Estimated by a model fitted to DFT

Q: What does estimated HSE06 give for Cl on C's site next to Co on Si's site in 4H-SiC [P63mc]?
A: The binding energy (positive if they attract) (between neutral defects) is 4.82 eV.